Estimates, from a fitted model

# ML-estimated highest zone-center phonon frequency [cm⁻¹]; ML-estimated average atomic volume [Å³ per atom]; ML-estimated energy of formation [eV/atom]; ML-estimated bulk modulus K [GPa]; ML-estimated hardness [GPa]
Cd₂GeBi₄S₁₀ = 360, 24, -0.44, 40.7, 1.66
LaSnGe = 200, 26, -0.73, 63, 2.60
AlGaSn2N3F5 = 840, 12.9, -1.85, 102, 7.3
RbGaSe₂O₆ = 860, 15.6, -1.51, 35.2, 3.16
ZrTe2O8 (P213) = 960, 14.7, -1.82, 96, 6.5
MnZnSe2 = 230, 24, -0.84, 56, 1.40
MnCr3O = 450, 11.9, -0.72, 148, 8.0
RbLa₅Sb₁₀C₂ = 500, 29, -0.71, 52, 3.26
Er2W = 160, 24, 0.07, 81, 2.17
BaLaMgTaO₆ = 800, 13.2, -3.44, 143, 10.0
MnSi2 = 480, 12.2, -0.28, 152, 12.1
CsAlC₂ = 1400, 23, -0.01, 32.3, 4.33
NaIn₃Te₃S₂ = 310, 30, -0.65, 25.7, 1.42
K₉La₂Sm₃Te₂Cl₂₀ = 280, 30, -2.33, 22.7, 0.96
Na₆Co₂O₅ = 600, 14.4, -1.49, 53, 2.74
W₄Pd₃Te₁₆ = 240, 26, -0.14, 36.9, 2.04
RbHgCl₃ = 260, 30, -1.41, 26.1, 0.458
BiSbTeS₂ = 260, 28, -0.27, 40.1, 0.91
VFeBi₀.₈₃Sm₀.₁₇PbO₆ (P4mm, tetragonal) = 780, 13.3, -1.85, 75, 4.11
Ga₃SbCo₂ = 290, 15.9, -0.25, 116, 5.6
MoP₄O₈ = 1200, 13.9, -2.02, 28.6, 5.2
K₂Li₃InO₄ = 620, 13.2, -1.89, 61, 2.83
Sr₂Fe₀.₆Ni₀.₄TeO₆ = 760, 12.5, -2.30, 146, 7.4
CaMn2VAsO8 = 920, 12.7, -2.32, 89, 5.5